{"compound": "melt-quenched amorphous Ge58Se25Zn17", "method": "ML-r2SCAN+rVV10", "remark": "a learned potential made the glass", "density [g/cm³]": 5.12}
{"compound": "Ag2Ga5Al4", "space_group": "C2/m", "method": "ML-r²SCAN", "plasma frequency [eV]": 6.59}
{"compound": "Ba4UNbCo2O14", "space_group": "P-1, #2", "method": "ML-r2SCAN+U", "bulk modulus [GPa]": 113}
{"compound": "Sr2Ca6HfZr3S16", "space_group": "Pbca, #61", "method": "ML-r2SCAN+rVV10, without spin-orbit coupling, over all directions", "electron effective mass [m_e]": 1.06}
{"compound": "nickel (001)/cobalt monosilicide (001) (FeSi structure) interface", "method": "ML-r2SCAN+rVV10", "remark": "this method failed a lab check", "work of separation [J/m²]": 4.30}
{"compound": "BaTe2 (barium ditelluride)", "space_group": "I4/mcm, #140", "system": "(001) surface plane, from the bulk band edges", "method": "ML-r²SCAN", "ionization potential [eV]": 5.19}
{"compound": "intermetallic Zr6Ni16Al7", "space_group": "Fm-3m, #225", "method": "ML-r²SCAN", "bulk modulus [GPa]": 171}
{"compound": "a-Fe74P12Hf9W5", "method": "ML-r²SCAN", "remark": "a learned potential made the glass", "density [g/cm³]": 9.08}
{"compound": "Li2Te (lithium telluride)", "space_group": "Fm-3m, #225", "system": "Te_i center, at the allowed chemical potentials that minimize its formation energy", "method": "ML-r2SCAN with HSE06 band edges", "remark": "further charges may be stable", "formation energy with Fermi level in mid gap [eV]": 2.34}
{"compound": "Mg4Nb2O9 (magnesium niobium oxide)", "space_group": "P21/m, #11", "system": "at T = 300 K", "method": "ML-r²SCAN", "isotopically pure lattice thermal conductivity [W/(m K)]": 5.3}
{"compound": "Zn2SiO4", "space_group": "R-3", "system": "P on Si's site", "method": "an ML model of the study of a defect (r2SCAN, against HSE06's band edges, with one trapped carrier's self-interaction removed)", "remark": "further charges may be stable", "defect's formation energy in mid-gap, under the growth that favours it [eV]": -0.92}
{"compound": "amorphous Ag27Ge43Te30", "method": "ML-r2SCAN with HSE06's shift", "remark": "a learned potential made the glass; this method failed a lab check", "predicted Tauc gap [eV]": 0.27}
{"compound": "Pt on amorphous SiO2", "method": "ML-r²SCAN", "remark": "a learned potential made the glass; this method failed a lab check", "effective work function [eV]": 5.15}
{"compound": "bilayer PbAs2Se4", "method": "ML-r2SCAN+rVV10", "remark": "this method failed a lab check", "work of separation [J/m²]": 0.323}
{"compound": "Zr4Ga5P3N3", "space_group": "Cmcm, #63", "method": "ML-r²SCAN", "resistivity at 300 K [μΩ cm]": 55}
{"compound": "K2Ra2BaO4", "space_group": "R-3m", "system": "O vacancy, in the growth that favours it most", "method": "ML-r2SCAN with HSE06 band edges", "remark": "further charges may be stable", "formation energy with Fermi level in mid gap [eV]": -0.44}
{"compound": "intermetallic Pd2AuNb", "space_group": "P4/nmm, #129", "method": "ML-r²SCAN", "bulk modulus [GPa]": 187}
{"compound": "Ti5V5S4N6", "space_group": "P63/mmc", "method": "ML-r²SCAN", "shear modulus [GPa]": 126}
{"compound": "Cd0.25Mg0.75Se0.75Te0.25/Hg0.1875Zn0.8125Se0.0625Te0.9375 heterostructure on CdSe0.875Te0.125(001)", "method": "ML-HSE06+SOC", "remark": "this method failed a lab check", "hole barrier from the first layer into the second [eV]": -1.04}
{"compound": "Zn0.5Cd0.5S/Zn0.3125Mg0.6875S on Si0.5Ge0.5(001)", "method": "ML-HSE06+SOC", "remark": "this method failed a lab check", "hole barrier from the first layer into the second [eV]": 0.61}
{"compound": "FeCoSb6", "space_group": "C2/m", "system": "(001) surface", "method": "ML-r2SCAN+rVV10", "surface energy [J/m2]": 1.00}
{"compound": "melt-quenched amorphous Al2O3/Na2O-doped SiO2 (12.1 mol% Al2O3 and 2.9 mol% Na2O)", "method": "ML-r²SCAN", "remark": "a learned potential made the glass", "static dielectric constant": 4.57}
{"compound": "In0.3125Ga0.6875As/InAs0.6875P0.3125 heterostructure on GaAs(001)", "method": "ML-HSE06+SOC", "remark": "this method failed a lab check", "electron barrier from the first layer into the second [eV]": -0.16}
{"compound": "SiO2/HfO2 (amorphous, oxide dipole layer with Pm/Nd = 75/25)", "method": "ML-r²SCAN", "remark": "a learned potential made the glass; this method failed a lab check; the HfO2 is largely crystalline", "threshold shift [V]": -0.561}